{"compound": "P6_3/mmc Ti2AlC(0001)/C2/c Ba2ZnO3(001) contact", "method": "ML-r2SCAN+rVV10 with HSE06 band edges", "remark": "this method failed a lab check", "electron barrier height [eV]": 0.7}
{"compound": "P6_3/mmc Ti2AlN(0001)/P6_3mc GaN(10-10) contact", "method": "ML-r2SCAN+rVV10 with HSE06 band edges", "remark": "this method failed a lab check", "electron barrier height [eV]": 0.8}
{"compound": "Pm-3m MgPd(110) on P63/mmc LiNbO2(0001)", "method": "ML-r2SCAN+rVV10 with HSE06 band edges", "remark": "this method failed a lab check", "electron barrier height [eV]": 2.2}
{"compound": "I4/mmm ZrH2(101) on 4H SiC(10-10)", "method": "ML-r2SCAN+rVV10 with HSE06 band edges", "remark": "this method failed a lab check", "electron barrier height [eV]": 1.5}